Ba3CaTi2O8 [P-3m1]
functional: ML-HSE06
predicted E_g: 5.84 eV

La2AlBO6 [Pnma]
functional: ML-GW (G₀W₀@r2SCAN)
predicted E_g: 6.75 eV

Tl4TiSnO6 [Pmn21]
functional: ML-HSE06
predicted E_g: 2.28 eV

C26H24N2O6 [P-1]
functional: ML-HSE06
predicted E_g: 3.22 eV

Li3Al2Ge3SbTe6 [P-3m1]
functional: ML-HSE06
predicted E_g: 0.88 eV

MgBeSe2 [Cm]
functional: ML-HSE06
predicted E_g: 3.66 eV

Zr4Co3Rh [Pm]
functional: ML-HSE06
predicted E_g: 0.00 eV

KLi(SeH)4 [C2/m]
functional: ML-HSE06
predicted E_g: 2.52 eV

Pt8Zn6Te [P4/mmm]
functional: ML-HSE06
predicted E_g: 0.00 eV

Y3InN4 [Cmcm]
functional: ML-HSE06
predicted E_g: 1.57 eV

Zn2BiSbH2O7 [R3]
functional: ML-HSE06
predicted E_g: 3.78 eV

Ba16YAg8Sc7O32 [I4/mmm]
functional: ML-HSE06
predicted E_g: 3.19 eV

Ca3Fe2MoO9 [P-3m1]
functional: ML-HSE06
predicted E_g: 2.65 eV

CrZrO4 [P2/c]
functional: ML-HSEsol
predicted E_g: 2.07 eV

Ba7MgTa32O88 [P312]
functional: ML-GW (G₀W₀@HSE06)
predicted E_g: 5.98 eV

Na10Li3Ni2Rh5O20 [Ama2]
functional: ML-HSE06
predicted E_g: 0.97 eV